According to ML-r2SCAN with HSE06 band edges, zirconium on the molybdenum site (Zr_Mo) in silver molybdate (Ag₂MoO₄) in Fddd (remark: further charges may be stable) has an acceptor level (0/-1) above E_v of 0.97 eV.

According to ML-r2SCAN+U+rVV10, the (001) facet of Ca₃MnFe₂O₈ in P2₁ (from the bulk band edges) has a VBM depth below vacuum of 5.20 eV.

According to ML-r2SCAN, Eu(OH)I in P21/c has a hole mass of 37 m0.

At the ML-r2SCAN+rVV10 level, the (211) surface of Dy2Ir2As7 in Fd-3m shows a specific surface energy of 1.17 J/m^2.

According to ML-r2SCAN+rVV10 with HSE06 band edges, the IrO₂ (110)–1L MoSi₂N₄ interface (remark: this method failed a lab check) has an electron injection barrier of 1.63 eV.

At the ML-r2SCAN level, Ta₆MnAl₆FeCo₆ in R3m shows a predicted VBM–CBM gap of 0.00 eV.

According to ML-r2SCAN, Au₂HfSe₃ in C2/m has a conduction-band effective mass of 0.58 m0.

At the ML-r2SCAN level, indium-silicon-tellurium glass (26 at.% In, 34 at.% Si and 40 at.% Te) (remark: a learned potential made the glass) shows a static dielectric constant ε_0 of 21.7.